- Cr3O5 (P-1, No. 2): ML-r2SCAN+U saturation magnetization 0.326 T
- H20C15N8O3 (P-1), at 300 K: ML-r2SCAN+rVV10 median lifetime of heat-carrying phonons 4.3 ps
- Sc6Mn2ZnCo4Au (Pc, No. 7): ML-r2SCAN elastic modulus (E) 121 GPa
- CuPtSi (P2_13, No. 198): ML-r2SCAN CIE L* 78.2
- Yb6Nd22In18Ga3Ni14 (P4/mbm, No. 127): ML-r2SCAN (remark: 4f moments left out) magnitude of the spin polarisation of the Fermi-level density of states 3.1 %
- Li2BaSnS4 (I-42m, No. 121), temperature: 300 K: ML-r2SCAN frequency at 90% cumulative lattice thermal conductivity 137 cm⁻¹
- RhIn2Ge (Cmcm, No. 63): ML-r2SCAN interband part of Im ε(ω) at a photon energy of 1 eV 36.8
- Th2Mg (I4/mcm, No. 140): ML-r2SCAN 66 component of the elastic stiffness tensor in Voigt notation 25.9 GPa
- HfRhCuSn (P-3m1, No. 164): ML-r2SCAN maximum plasma frequency 3.65 eV
- BaSn4 (Cmcm, No. 63): ML-r2SCAN 13 component of the elastic stiffness tensor in Voigt notation 31 GPa
- MgZr9Ga2Sb12 (I-42m, No. 121): ML-r2SCAN real dielectric function ε1(633 nm) 9.4
- Mg2ZnB4As4Se2S (Pc): ML-r2SCAN+rVV10 calculated density 4.39 g/cm3
- TiRu2 (Fd-3m): ML-r2SCAN average speed of sound 3.09 km/s
- Li2Ti5Ir6Ru6Pt (Immm, No. 71): ML-r2SCAN Fermi-level density of states 0.485 per eV per atom
- C28H34AcN4O12 (P-1, No. 2): ML-r2SCAN+rVV10 mean atomic volume 9.21 Å³ per atom
- SrYBS4 (Pm-3, No. 200): ML-r2SCAN 44 component of the elastic stiffness tensor in Voigt notation 22.5 GPa